Learned estimates of DFT results for possibly hypothetical materials

With ML-r²SCAN+rVV10, we obtain for a-Bi-Al-O (cation ratio Bi:Al = 61:39) (remark: a learned potential made the glass) an elastic modulus of 62 GPa.
With ML-r²SCAN+rVV10, we obtain for amorphous Ge25As6S48Se21 (remark: a learned potential made the glass) an elastic modulus of 13.6 GPa.
With ML-r²SCAN+rVV10, we obtain for a-AlYON (33 at.% Al, 7.7 at.% Y, 55.7 at.% O and 3.6 at.% N) (remark: a learned potential made the glass) an elastic modulus of 143 GPa.
Calculations on Ta$_9$Ni metallic glass (2.368 g/cm3) with ML-r²SCAN+rVV10 (remark: a learned potential made the glass) yield an elastic modulus of 152 GPa.
With ML-r²SCAN+rVV10, we obtain for amorphous Al75Mg13Y12 oxynitride with 30% N (remark: a learned potential made the glass) an elastic modulus of 158 GPa.
Calculations on amorphous Si68Sr15Ti9Zr8 oxide with ML-r²SCAN+rVV10 (remark: a learned potential made the glass) yield an elastic modulus of 66 GPa.
With ML-r²SCAN+rVV10, we obtain for amorphous tungsten zinc oxide (Zn/(W+Zn) = 0.46) (remark: a learned potential made the glass) an elastic modulus of 47.6 GPa.
With ML-r²SCAN+rVV10, we obtain for a-N-B-C (36 at.% B and 12 at.% C, balance N, 2.861 g/cm3) (remark: a learned potential made the glass) an elastic modulus of 385 GPa.
Calculations on amorphous hafnium gallium aluminum oxide (Ga/(Hf+Ga+Al) = 0.34, Al/(Hf+Ga+Al) = 0.31) with ML-r²SCAN+rVV10 (remark: a learned potential made the glass) yield an elastic modulus of 137 GPa.
Calculations on a-Se-Ge-As (26 at.% Ge and 12 at.% As, balance Se) with ML-r²SCAN+rVV10 (remark: a learned potential made the glass) yield an elastic modulus of 16.2 GPa.
Calculations on a-LuBaON (40.5 at.% Lu, 6.1 at.% Ba, 26.7 at.% O and 26.7 at.% N) with ML-r²SCAN+rVV10 (remark: a learned potential made the glass) yield an elastic modulus of 96 GPa.
With ML-r²SCAN+rVV10, we obtain for amorphous Sb13S7Se80 (remark: a learned potential made the glass) an elastic modulus of 13.7 GPa.
Calculations on amorphous tin indium hafnium zinc oxide (In/(Sn+In+Hf+Zn) = 0.33, Hf/(Sn+In+Hf+Zn) = 0.16, Zn/(Sn+In+Hf+Zn) = 0.15) with ML-r²SCAN+rVV10 (remark: a learned potential made the glass) yield an elastic modulus of 120 GPa.
With ML-r2SCAN, we obtain for Co-Y-B metallic glass (18 at.% Y and 13 at.% B, balance Co) (remark: a learned potential made the glass; the modulus is about 15% above a fully relaxed glass's) an elastic modulus of 106 GPa.
Calculations on amorphous tantalum tungsten tellurium oxide (W/(Ta+W+Te) = 0.34, Te/(Ta+W+Te) = 0.23) with ML-r²SCAN+rVV10 (remark: a learned potential made the glass) yield an elastic modulus of 57 GPa.
With ML-r2SCAN, we obtain for Ni-Zr-C metallic glass (23 at.% Zr and 8 at.% C, balance Ni) (remark: a learned potential made the glass; the modulus is about 15% above a fully relaxed glass's) an elastic modulus of 118 GPa.
With ML-r²SCAN+rVV10, we obtain for amorphous aluminum barium silicon boron oxide (Ba/(Al+Ba+Si+B) = 0.32, Si/(Al+Ba+Si+B) = 0.13, B/(Al+Ba+Si+B) = 0.04) (remark: a learned potential made the glass) an elastic modulus of 65 GPa.
Calculations on amorphous Si63Y30Ca7 oxynitride with 50% N with ML-r²SCAN+rVV10 (remark: a learned potential made the glass) yield an elastic modulus of 131 GPa.
Calculations on amorphous Fe63Ba11Si16Ta10 with ML-r2SCAN (remark: a learned potential made the glass; the modulus is about 15% above a fully relaxed glass's) yield an elastic modulus of 84 GPa.
Calculations on amorphous Si43Ga31W17In9 oxide with ML-r²SCAN+rVV10 (remark: a learned potential made the glass) yield an elastic modulus of 55 GPa.
Calculations on amorphous tungsten lutetium yttrium oxide (Lu/(W+Lu+Y) = 0.15, Y/(W+Lu+Y) = 0.12) with ML-r²SCAN+rVV10 (remark: a learned potential made the glass) yield an elastic modulus of 43.8 GPa.
Calculations on a-Si-Ca-H (28 at.% Ca and 21 at.% H, balance Si, 2.191 g/cm3) with ML-r²SCAN+rVV10 (remark: a learned potential made the glass) yield an elastic modulus of 67 GPa.
Calculations on amorphous hafnium aluminum titanium oxide (Al/(Hf+Al+Ti) = 0.24, Ti/(Hf+Al+Ti) = 0.22) with ML-r²SCAN+rVV10 (remark: a learned potential made the glass) yield an elastic modulus of 147 GPa.
With ML-r²SCAN+rVV10, we obtain for a-Se-As-Ge (23 at.% As and 9 at.% Ge, balance Se) (remark: a learned potential made the glass) an elastic modulus of 13.8 GPa.
With ML-r²SCAN+rVV10, we obtain for a-SiZrON (24.3 at.% Si, 9.9 at.% Zr, 60.5 at.% O and 5.3 at.% N) (remark: a learned potential made the glass) an elastic modulus of 82 GPa.
With ML-r²SCAN+rVV10, we obtain for amorphous titanium bismuth oxide (Bi/(Ti+Bi) = 0.25) (remark: a learned potential made the glass) an elastic modulus of 99 GPa.
With ML-r2SCAN, we obtain for Ta-Si-B-C metallic glass (15 at.% Si, 14 at.% B and 10 at.% C, balance Ta) (remark: a learned potential made the glass; the modulus is about 15% above a fully relaxed glass's) an elastic modulus of 225 GPa.
With ML-r²SCAN+rVV10, we obtain for amorphous Ba95Cu5 oxide (remark: a learned potential made the glass) an elastic modulus of 36.3 GPa.
Calculations on a-Te-Ge-Se-Si (34 at.% Ge, 15 at.% Se and 8 at.% Si, balance Te) with ML-r²SCAN+rVV10 (remark: a learned potential made the glass) yield an elastic modulus of 23.1 GPa.
Calculations on a-Se-S-Sn-Ge (28 at.% S, 12 at.% Sn and 9 at.% Ge, balance Se) with ML-r²SCAN+rVV10 (remark: a learned potential made the glass) yield an elastic modulus of 14.6 GPa.
With ML-r²SCAN+rVV10, we obtain for a-ZrHfLuON (18.9 at.% Zr, 13.5 at.% Hf, 6.2 at.% Lu, 36.2 at.% O and 25.2 at.% N) (remark: a learned potential made the glass) an elastic modulus of 147 GPa.
With ML-r2SCAN, we obtain for Ti-Zr-Ni metallic glass (24 at.% Zr and 16 at.% Ni, balance Ti) (remark: a learned potential made the glass; the modulus is about 15% above a fully relaxed glass's) an elastic modulus of 81 GPa.